Estimates, from a fitted model

# ML-estimated room-temperature thermal conductivity [W/(m K)]; ML-estimated bulk modulus [GPa]; ML-estimated Hill shear modulus [GPa]
Ca$_{6}$Ge$_{2}$H$_{6}$O$_{13}$: 3.72 61 30
NClO: 2.24 7.7 4.9
Ba$_{0.9}$Sr$_{0.1}$F$_{2}$: 3.58 58 26
Al$_{0.24}$Ga$_{0.76}$P: 30.0 90 53
AgBiHf: 7.0 90 34
CaBe2Sb2: 7.3 57 32
La$_{2}$CN$_{2}$O$_{2}$: 4.31 110 28
Ba2SrHg3Te6: 0.388 31 15
V$_{2}$Si$_{4}$S$_{13}$: 2.67 22 13
Ba$_{0.89}$Sr$_{0.11}$H$_{2}$: 2.29 31 18
CdAsSe$_{3}$: 0.91 35 16
Cs$_{3}$Mg$_{3}$Er$_{2}$Sb$_{3}$P$_{2}$: 1.32 28 17
cubic perovskite CsMgF$_{3}$: 3.01 56 34
Cd$_{2}$Pt: 79 100 29
Ca$_{1.004}$Mg$_{0.6874}$Zn$_{0.2946}$Fe$_{0.011}$Mn$_{0.003}$C$_{2}$O$_{6}$ (#148): 4.10 100 45
Si0.55P0.45: 15.9 53 42